A fitted model's guesses for materials that may not exist (not simulated directly)

crystal & symmetry & functional & remark & result \\
\hline
AlSiGe6PO12 & F-43m & ML-r²SCAN+rVV10 & - & CBM effective mass 1.53 mₑ \\
SrInMo7As8Cl7O29 & C2/m & ML-r²SCAN+rVV10 & - & bulk elastic modulus 43.1 GPa \\
interface between WMg and a-Al2O3 & - & ML-DFT-r2SCAN & a learned potential made the glass; this method failed a lab check & effective metal work function 3.39 eV \\
TlThO(AsO4) & P4_1 & ML-DFT-r2SCAN & - & rigidity modulus 32.4 GPa \\
Ca2Pd7AlAs3 & I-4m2 & ML-DFT-r2SCAN & - & estimated band gap Eg 0.00 eV \\
NaSiTaO5 & C2/c & ML-DFT-HSE06 & - & high-frequency relative permittivity 3.30 \\
CaZrAs2 & R3m & ML-DFT-r2SCAN & - & resistivity ρ at 300 K 53 uOhm cm \\
amorphous W89Nb8Zr3 & - & ML-DFT-r2SCAN & a learned potential made the glass & mass per unit volume 16.53 g/cm3 \\